Approximate values: calculated results with some random noise added.

The short answer is that the approximate HSE06 transition level below conduction band (+2/+1) for an O vacancy complexed with a substitutional Al impurity at the Zr site in ordered Hf0.5Zr0.5O2 (Pc, No. 7, ordered alloy) is 4.57 eV.
With the approximate HSE06 functional, the binding energy (positive if they attract) (between neutral defects) for Li in an interstitial position complexed with a substitutional Zn impurity at the Ga site in GaN works out to 3.72 eV.
Approximate r2SCAN puts the free energy of segregation to grain boundaries for Sb solute in W at 400 K at -1.9 eV.
The approximate HSE06 + spin-orbit coupling prediction for the hole barrier from the first layer into the second of Cd0.75Mg0.25Se/GaSb on GaSb(110) is about -1.6 eV.
Here the binding energy (positive if they attract) (F_O(+1) + N_O(+2) → F_O–N_O(+3)) for a substitutional N impurity at the O site complexed with a substitutional F impurity at the O site in cubic Sc2O3 is given by approximate PBE0 as -0.3 eV.
Turning to a substitutional S impurity complexed with a substitutional Ge impurity in Si, the approximate r2SCAN binding energy (positive if they attract) (Ge_Si(0) + S_Si(+1) → Ge_Si–S_Si(+1)) amounts to about 0.15 eV.
Applied to sample 1 of the contact of amorphous Ni0.50Si0.50 on silicon with Si replaced by B at plane 3, site 1 (4 Si neighbours), approximate r2SCAN (VASP, relaxed, k points: 4) gives the shift of the electron barrier as 0.6 eV.
